ML-r2SCAN+rVV10 predicts that the single-layer bismuth oxyiodide/Ti3C2Cl2 interface has a unrelaxed work of separation of 0.22 J/m².

ML-DFT (r2SCAN) gives the cubic Sn3Al(221) surface in Pm-3m a work function of 4.11 eV.

ML-r2SCAN with HSE06 band edges gives a H-on-O substitution (H_O) in orthorhombic TiBi2O5 in Cmc2_1 (at the chemical potential limit most favorable to the defect) (remark: further charges may be stable) a formation energy with Fermi level in mid gap of 0.58 eV.

ML-DFT (r2SCAN) gives a largely disordered BeIr gate electrode on amorphous zirconia (remark: a learned potential made the glass) a unrelaxed work of separation of 3.24 J/m².

ML-DFT (r2SCAN) predicts that orthorhombic Mn9TeIrPt21 in Pbam has a plasma frequency of 3.10 eV.

ML-r2SCAN+rVV10 predicts that Fm-3m NaCl(100) on Cmcm Fe3Al2Si4(010) (remark: this method failed a lab check) has a work of separation of 0.63 J/m².

ML-DFT (r2SCAN) gives the aluminum phosphide (001)–Pt3Sn interface an interface energy of -0.02 J/m².

ML-rVV10 predicts that the cubic TiSe(100) surface in Fm-3m has a work function of 3.79 eV.